{"compound": "palladium iridium selenide Pd2IrSe2", "space_group": "Ibam", "system": "(0 3 1)-oriented surface", "method": "ML-r2SCAN+D4", "surface formation energy [J m-2]": 0.87}
{"compound": "Li2(NH3)Te(11-20) surface", "space_group": "P3m1", "method": "ML-r2SCAN meta-GGA", "surface formation energy [J m-2]": 0.22}
{"compound": "Li3GaSe2Cl2", "space_group": "P-4m2", "system": "(113) surface", "method": "ML-r2SCAN+rVV10", "surface formation energy [J m-2]": 0.49}
{"compound": "yttrium silver hafnium sulfide YAgHfS4", "space_group": "P4122", "system": "(1 1 0)-oriented surface", "method": "ML-r2SCAN meta-GGA", "surface formation energy [J m-2]": 0.61}
{"compound": "strontium copper aluminum selenide SrCuAlSe3", "space_group": "P21/m", "system": "(1 0 -1)-oriented surface", "method": "ML-r2SCAN meta-GGA", "surface formation energy [J m-2]": 0.37}
{"compound": "Pb3NpS4", "space_group": "P3m1", "system": "(11-20) surface", "method": "ML-r2SCAN meta-GGA", "surface formation energy [J m-2]": 0.38}
{"compound": "intermetallic Ir3Al5(1 0 -1) surface", "space_group": "C2/c", "method": "ML-r2SCAN meta-GGA", "surface formation energy [J m-2]": 1.75}
{"compound": "Ba2Zr2O5", "space_group": "Imma", "system": "(211) surface", "method": "ML-r2SCAN meta-GGA", "surface formation energy [J m-2]": 1.02}
{"compound": "intermetallic SrPd6Pt6(0 0 1) surface", "space_group": "Immm", "method": "ML-r2SCAN meta-GGA", "surface formation energy [J m-2]": 1.57}
{"compound": "BaSnGe3TeSe5", "space_group": "P1", "system": "(010) surface", "method": "ML-r2SCAN meta-GGA", "surface formation energy [J m-2]": 0.23}
{"compound": "SiSb4Se8(1 -1 0) surface", "space_group": "P1", "method": "ML-r2SCAN+rVV10", "surface formation energy [J m-2]": 0.23}
{"compound": "magnesium titanium oxide MgTiO3", "space_group": "R-3", "system": "(11-26)-oriented surface", "method": "ML-r2SCAN meta-GGA", "surface formation energy [J m-2]": 1.30}
{"compound": "V2CrIrN", "space_group": "P4/mmm", "system": "(001) surface", "method": "ML-r2SCAN meta-GGA", "surface formation energy [J m-2]": 2.31}
{"compound": "CaLaGa3OSe6(1 0 0) surface", "space_group": "Cmm2", "method": "ML-r2SCAN meta-GGA", "surface formation energy [J m-2]": 0.54}
{"compound": "intermetallic Cs3Hg6Tl(10-14) surface", "space_group": "R-3m", "method": "ML-r2SCAN meta-GGA", "surface formation energy [J m-2]": 0.20}
{"compound": "Ti2ZnIn", "space_group": "I4/mmm", "system": "(001) surface", "method": "ML-r2SCAN meta-GGA", "surface formation energy [J m-2]": 1.71}
{"compound": "intermetallic Ni2Pd2Cu(1 1 0) surface", "space_group": "I4/mmm", "method": "ML-r2SCAN meta-GGA", "surface formation energy [J m-2]": 1.70}
{"compound": "lanthanum magnesium nitride La2MgN2", "space_group": "I4/mmm", "system": "(0 0 1)-oriented surface", "method": "ML-DFT (PBEsol)", "surface formation energy [J m-2]": 0.85}
{"compound": "CoB2", "space_group": "Pmmn", "system": "(102) surface", "method": "ML-r2SCAN meta-GGA", "surface formation energy [J m-2]": 1.95}
{"compound": "Mg2TeS(4 0 -1) surface", "space_group": "Cm", "method": "ML-r2SCAN+rVV10", "surface formation energy [J m-2]": 0.55}
{"compound": "gadolinium tin telluride Gd2SnTe", "space_group": "R-3m", "system": "(10-14)-oriented surface", "method": "ML-r2SCAN+rVV10", "surface formation energy [J m-2]": 0.75}
{"compound": "TaCoRhPd", "space_group": "Pmmm", "system": "(010) surface", "method": "ML-r2SCAN meta-GGA", "surface formation energy [J m-2]": 2.46}
{"compound": "intermetallic Fe2NiV3(3 1 0) surface", "space_group": "Cmmm", "method": "ML-r2SCAN meta-GGA", "surface formation energy [J m-2]": 2.52}
{"compound": "barium platinum magnesium oxide Ba4PtMg11O16", "space_group": "P21/m", "system": "(1 0 1)-oriented surface", "method": "ML-r2SCAN meta-GGA", "surface formation energy [J m-2]": 0.91}
{"compound": "CsGaI4", "space_group": "Pnna", "system": "(102) surface", "method": "ML-r2SCAN+rVV10", "surface formation energy [J m-2]": 0.14}
{"compound": "InSi2Sn8Ge(1 1 4) surface", "space_group": "Pnma", "method": "ML-DFT (PBEsol)", "surface formation energy [J m-2]": 0.63}
{"compound": "rubidium sodium bismuth chloride Rb2NaBiCl6", "space_group": "Fm-3m", "system": "(2 1 0)-oriented surface", "method": "ML-r2SCAN+rVV10", "surface formation energy [J m-2]": 0.29}
{"compound": "V4CIn3", "space_group": "P63/mmc", "system": "(20-23) surface", "method": "ML-r2SCAN meta-GGA", "surface formation energy [J m-2]": 1.54}
{"compound": "Y3HfN4", "space_group": "R-3m", "system": "(10-14) surface", "method": "ML-r2SCAN meta-GGA", "surface formation energy [J m-2]": 1.29}
{"compound": "molybdenum vanadium bromide Mo6VBr11", "space_group": "P-1", "system": "(1 2 -1)-oriented surface", "method": "ML-r2SCAN+rVV10", "surface formation energy [J m-2]": 0.21}
{"compound": "zirconium bromide ZrBr3", "space_group": "I4/mmm", "system": "(1 1 1)-oriented surface", "method": "ML-r2SCAN meta-GGA", "surface formation energy [J m-2]": 0.06}
{"compound": "calcium zirconium hafnium oxide Ca2ZrHfO6", "space_group": "Fm-3m", "system": "(2 1 1)-oriented surface", "method": "ML-r2SCAN meta-GGA", "surface formation energy [J m-2]": 1.30}